Estimates, from a fitted model

ML-estimated formation energy [eV/atom]:
ClOF | -0.32
intermetallic Sc3Co | -0.26
Zn3SbN | -0.05
strontium nitride Sr3N2 | -0.70
hafnium iron oxide Hf2Fe2O7 | -2.85
silver tungsten sulfide Ag2W2S7 | -0.45
erbium bromide ErBr | -1.52
Na3PO4 | -2.51
cesium gold chloride CsAuCl4 | -1.09
monoclinic silver antimonide AgSb (P2_1/c, #14) | 0.02
scandium gallium fluoride ScGaF6 | -3.64
La2Sn3 | -0.81
lithium sulfide Li2S2 | -1.14
gadolinium zirconium oxide Gd4Zr3O12 | -3.85
monoclinic vanadium silver fluoride VAg3F8 (C2/c, #15) | -1.99
DyMn0.8Co0.2O2.968 | -2.96
SbS | -0.27
Ta0.8Sb0.2AgN2 (R-3m) | -0.38
titanium antimonide TiSb3 | -0.36
Rb2ReBr6 | -1.23
Rb2HfCl6 | -2.30
Si2MnN3 | -1.09
intermetallic HfAl1.13Zn1.87 | -0.42
intermetallic Ti0.8Al0.2 | -0.19
hexagonal intermetallic Mn2.8Fe0.2Sn (P6_3/mmc, #194) | -0.05
intermetallic CaCo2 | -0.04
samarium nickel tin sulfide Sm4NiSn2S9 | -1.63
bismuth telluride BiTe2 | -0.11
Yb3FeWO9 | -3.01
BrCl5 | -0.14
cadmium silicide Cd2Si | 0.02
TlGe2I5 | -0.39